Read every value below as a machine-learned estimate of what the stated method would give, not as a calculation or measurement. Some random noise has been added.

For a system consisting of an interface between Zr2Si and Ge(001) containing an interstitial copper atom (remark: an idealized interface), the surrogate r²SCAN interfacial dopant segregation energy is about -1.7 eV.
The entry for the Pd_i defect at an interface site in the Y3Ge5/Si(111) stack (remark: an idealized interface) records the surrogate r²SCAN interfacial segregation energy (energy at the preferred interface site, taking the semiconductor interior as zero) as -0.7 eV.
Modelling V3Sn (relaxed from COD 1540204) on Si(111) with a substitutional selenium atom at the interface (remark: an idealized interface) with surrogate r²SCAN, one finds that the interfacial segregation energy is -1.7 eV.
Note that the surrogate r²SCAN dopant segregation energy for one boron atom in place of a host Si atom placed at the Sn-on-SiGe(110) interface (remark: an idealized interface) is -0.68 eV.
For one nitrogen atom in place of a host Si atom sitting between the ZrRh3 film and the Si(001) surface (remark: an idealized interface), surrogate r²SCAN gives the segregation energy per dopant atom as -2.8 eV.
With surrogate r²SCAN, the bulk-to-interface transfer energy (dopant energy at the best interface site minus that in the semiconductor) for substitutional indium on the Si site sitting between the amorphous HfTiO4 film and the Si(001) surface (remark: an idealized interface; a learned potential made the glass) is 0.00 eV.
With surrogate r²SCAN, the bulk-to-interface transfer energy (dopant energy at the best interface site minus that in the semiconductor) for an extra copper atom between lattice sites placed at the amorphous HfSiO4-on-Si(001) interface (remark: an idealized interface; a learned potential made the glass) is -0.1 eV.
In the surrogate r²SCAN description of interstitial fluorine at the boundary between Si(111) and a film of Ru (remark: an idealized interface), the minimum segregation energy (interface minus semiconductor interior, at the most favourable site) is -1.3 eV.
Modelling tellurium substituting for Si at the junction of ZrB12 (relaxed from COD 8100741) and Si(110) (remark: an idealized interface) with surrogate r²SCAN, one finds that the segregation energy (final minus initial energy as the dopant leaves the semiconductor interior for the best interface site) is -0.77 eV.
[surrogate r²SCAN] The bulk-to-interface segregation energy for the vanadium interstitial at the interface of Pt3In on Si(001) (remark: an idealized interface) is about -2.3 eV.
Turning to the oxygen interstitial at the boundary between Si(001) and a film of Er5Si3 (Mn5Si3 type) (remark: an idealized interface), the surrogate r²SCAN segregation energy (negative when the best interface site is more stable than a site inside the semiconductor) amounts to -2.07 eV.
